About these data: all values are estimated by a machine-learned model of the named method and are neither calculated nor measured. Some random noise has been added.

For Se(Si)–Naᵢ in diamond cubic Si (Fd-3m, cubic), we find the surrogate HSE06 E_bind for neutral pair from neutral constituents (> 0 is attractive) to be 0.6 eV.
Entry for the Ni(001)/In2O3(110) (bixbyite type) interface with 11.0 atoms of H per square nanometre (remark: not checked against measurements): surrogate r2SCAN relaxed work of adhesion = 1.3 J m-2.
Surrogate r2SCAN minimum segregation energy (interface minus semiconductor interior, at the most favourable site) for B at an interstitial site in the interfacial region of Lu/Si(110) (remark: an idealized interface): about -3.37 eV.
Here the segregation energy (energy change on moving the dopant from inside the semiconductor to its most stable interface site) for the Nb3Pt/Si(110) heterointerface hosting substitutional As on the Si site (remark: an idealized interface) is given by surrogate r2SCAN as -0.7 eV.
The entry for a manganese–vacancy defect pair (Mn_{Sc}–Vac_{O}) in cubic Sc2O3 records the surrogate HSE06 binding energy of the complex for neutral pair from neutral constituents (> 0 is attractive) as 0.50 eV.
Going by surrogate HSE06, the binding energy for neutral pair from neutral constituents (energy cost of separating the pair) for a vacancy of Al next to Cl on As's site in zinc-blende AlAs (F-43m) should be 3.95 eV.
Surrogate HSE06 predicts the binding energy (positive if they attract) (between neutral defects) for a hafnium–sodium defect pair (Hf<sub>Si</sub>–Na<sub>Si</sub>) in Si to be 2.1 eV.
We report the surrogate HSE06 binding energy (positive if they attract) (between neutral defects) for S in an interstitial position next to Hf on the Si site in zinc-blende SiGe (an ordered alloy) as 1.80 eV.
[surrogate HSE06] The complex binding energy (positive if bound) for neutral defects for the complex formed by an Y substitutional on Ge and a vanadium substitutional on Ge in rutile germania (P42/mnm, tetragonal) is about 3.9 eV.
Surrogate r2SCAN predicts the segregation energy (energy change on moving the dopant from inside the semiconductor to its most stable interface site) for a single O interstitial at the buried interface of Pb-covered Si(111) (remark: an idealized interface) to be -0.8 eV.
The surrogate HSE06 data give the binding energy Eb (neutral pair from neutral constituents, positive if bound) for Sb on Ge's site next to Sb on Si's site in zinc-blende SiGe (F-43m, an ordered alloy) as 0.8 eV.
System: Sc on Si's site next to interstitial Co in diamond cubic Si (Fd-3m); functional: surrogate HSE06; pairing energy (isolated defects minus complex) for neutral defects: about 1.60 eV.
Modelling an extra Cu atom between lattice sites where Zr5Ge3 meets SiGe(100) (remark: an idealized interface) with surrogate r2SCAN, one finds that the best-site segregation energy is -1.8 eV.
Question: For C at an interstitial site in the interfacial region of Pt7Cu/Si(110) (remark: an idealized interface), what is the solute segregation energy (energy with the dopant at its preferred interface site less that with it in the semiconductor) in surrogate r2SCAN? Answer: -1.9 eV.
At the surrogate HSE06 level, the pair binding energy (neutral pair from neutral constituents, positive = bound) for a substitutional beryllium dopant paired with a substitutional tungsten dopant (BeSi–WSi) in diamond cubic Si (Fd$\bar{3}$m) is 0.53 eV.
Property: relaxed adhesion energy (work per area to split the interface, minimized over which surface keeps the impurity); system: the Sb(0001)-on-A-type sesquioxide-type La2O3(0001) interface carrying S at 10.8 atoms per nm² (remark: not checked against measurements); surrogate r2SCAN value: 0.1 J m-2.
With surrogate HSE06, the binding energy for neutral defects (positive if bound) for a complex of Mn on a lattice site and a Zr interstitial in carbon (#227) is about 8.0 eV.
